Estimated by a model fitted to DFT

Task: estimate the surrogate HSE06 result for the Mg-Co pair (Mg_Hf–Co_i) in monoclinic HfO2.
Answer: binding energy (positive means attraction) for Mg_Hf[2-] + Co_i[1-] ⇌ (Mg_Hf-Co_i)[3-] 0.21 eV

Task: estimate the ML-HSE06 result for the Ag-Re pair (Ag_Zr–Re_Zr) in monoclinic ZrO2 (remark: shallow levels aren't counted).
Answer: transition level ε(2-/3-) measured from the VBM 4.27 eV